# Neural-network predictions for possibly hypothetical materials

| formula | space group | method | density [g/cm³] |
|---|---|---|---|
| Y4Rh2Ag5 | P2/m | ML-r2SCAN | 7.7 |